We used a machine-learned model to estimate what the named method would give for every value below; these are not calculations or measurements. Some random noise has been added.

The predicted defect binding energy (pair and separate parts all uncharged, positive means bound) for a vacant Al site and one Ru atom in place of a host Al atom on neighbouring sites in wurtzite AlN, using ML-estimated HSE06, is 2.00 eV.
The value we adopt for the ML-estimated r2SCAN dopant segregation energy (best interface site relative to the semiconductor interior, negative if the interface is preferred) of Zn substituting for Si at the Si(110) face beneath a layer of La (fcc) (remark: an idealized interface) is about -1.83 eV.
System: Co(0001) on SiO2(0001) (quartz structure) with H at 1/4 monolayer coverage where the two meet (remark: not checked against measurements); functional: ML-estimated r2SCAN; relaxed adhesion energy (work per area to split the interface, minimized over which surface keeps the impurity): 0.23 J/m².
Next is NiAl(110) on bixbyite-type Sc2O3(110) with 5.9 atoms of F per square nanometre trapped beneath the film (remark: this method failed a lab check: a work of adhesion's change between two substrates), where ML-estimated r2SCAN+rVV10 puts the relaxed film-substrate work of separation at 1.02 J/m².
For cubic BN containing the Hf interstitial and a single C atom replacing N as nearest neighbours, the pair binding energy (neutral charge states, negative if unbound) expected from ML-estimated HSE06 is 4.0 eV.
Evaluating the bulk-to-interface transfer energy (dopant energy at the best interface site minus that in the semiconductor) for a single Fe interstitial at the Y2Au/Si(001) interface (remark: an idealized interface) with ML-estimated r2SCAN gives about -1.7 eV.
Based on ML-estimated r2SCAN, the segregation energy (minimum dopant energy over interface sites minus its energy within the semiconductor) for interstitial vanadium at the Rh2Ge (Co2Si type)/Si(001) interface (remark: an idealized interface) is estimated at -2.0 eV.
With exchange and correlation described by ML-estimated r2SCAN+rVV10, the relaxed interfacial work of separation for Al(111) in contact with ZrSi(210) (FeB structure) across an interface containing 6.4 atoms of S per square nanometre (remark: this method has passed no lab check, and failed one on pairs that react) is 0.9 J/m².
